# Neural-network predictions for materials that may not exist (not calculations)

crystal  theory  remark  mass density ρm [g cm⁻³]
amorphous Ti23Ga20Te20Se37 (at.%)  ML-r2SCAN+rVV10  a learned potential made the glass  4.85